{"formula": "trinickel silicide on CdZnTe2(001)", "xc": "ML-r2SCAN meta-GGA", "interface energy [J/m²]": 1.36}
{"formula": "dinickel boride on silicon(111)", "xc": "ML-r2SCAN meta-GGA", "interface energy [J/m²]": 0.25}
{"formula": "TiSi on diamond(111)", "xc": "ML-r2SCAN meta-GGA", "interface energy [J/m²]": 2.93}
{"formula": "Au3In on AlAs(001)", "xc": "ML-r2SCAN meta-GGA", "interface energy [J/m²]": 0.42}
{"formula": "thulium on c-BN(001)", "xc": "ML-r2SCAN meta-GGA", "interface energy [J/m²]": 0.64}
{"formula": "strontium on O-terminated diamond(111)", "xc": "ML-r2SCAN meta-GGA", "interface energy [J/m²]": -4.25}
{"formula": "Yb3Ge5 on silicon(110)", "xc": "ML-r2SCAN meta-GGA", "interface energy [J/m²]": 0.60}
{"formula": "RhGa on AlGaSb2(110)", "xc": "ML-r2SCAN meta-GGA", "interface energy [J/m²]": 0.50}
{"formula": "La2Ni3 on aluminum nitride (0001)", "xc": "ML-r2SCAN meta-GGA", "interface energy [J/m²]": 1.35}
{"formula": "zirconium trialuminide on c-BN(001)", "xc": "ML-r2SCAN meta-GGA", "interface energy [J/m²]": 3.04}
{"formula": "Gd3Si5 on InAs(001)", "xc": "ML-r2SCAN meta-GGA", "interface energy [J/m²]": -0.04}
{"formula": "yttrium arsenide on cadmium sulfide (0001)", "xc": "ML-r2SCAN meta-GGA", "interface energy [J/m²]": -0.93}
{"formula": "diplatinum silicide on SiGe(110)", "xc": "ML-r2SCAN meta-GGA", "interface energy [J/m²]": 0.56}
{"formula": "nickel germanide on aluminum nitride (0001)", "xc": "ML-r2SCAN meta-GGA", "interface energy [J/m²]": 2.17}
{"formula": "Zr5Pb3 on InGaAs2(001)", "xc": "ML-r2SCAN meta-GGA", "interface energy [J/m²]": -0.59}
{"formula": "Pd3Pb on InGaP2(110)", "xc": "ML-r2SCAN meta-GGA", "interface energy [J/m²]": 0.08}